Surrogate-model predictions for materials that may not exist (not first-principles results).

| Formula | Method | Remark | W_sep [J/m2] |
|---|---|---|---|
| two-layer CaIn2Te4 | ML-r2SCAN+rVV10 | this method failed a lab check | 0.250 |
| two-layer ZrSeS | ML-r2SCAN+rVV10 | this method failed a lab check | 0.278 |
| two-layer FeI3 | ML-r2SCAN+rVV10 | this method failed a lab check | 0.215 |
| two-layer ScAsS3 | ML-r2SCAN+rVV10 | this method failed a lab check | 0.267 |
| two-layer FeSe3 | ML-r2SCAN+rVV10 | this method failed a lab check | 0.391 |
| bilayer MnTe2 | ML-r2SCAN+rVV10 | this method failed a lab check | 0.384 |
| two-layer NbCrTe5 | ML-r2SCAN+rVV10 | this method failed a lab check | 0.399 |
| two-layer HfSiTe | ML-r2SCAN+rVV10 | this method failed a lab check | 0.442 |
| two-layer InSTe3 | ML-r2SCAN+rVV10 | this method failed a lab check | 0.327 |
| two-layer CoFeTe4 | ML-r2SCAN+rVV10 | this method failed a lab check | 0.574 |
| two-layer Ta3TeBr7 | ML-r2SCAN+rVV10 | this method failed a lab check | 0.251 |
| two-layer InTeBr | ML-r2SCAN+rVV10 | this method failed a lab check | 0.203 |
| two-layer ZrNI | ML-r2SCAN+rVV10 | this method failed a lab check | 0.261 |
| two-layer LaSI | ML-r2SCAN+rVV10 | this method failed a lab check | 0.215 |
| two-layer CoNiSe4 | ML-r2SCAN+rVV10 | this method failed a lab check | 0.686 |
| bilayer NbTe2 (group 160) | ML-r2SCAN+rVV10 | this method failed a lab check | 0.452 |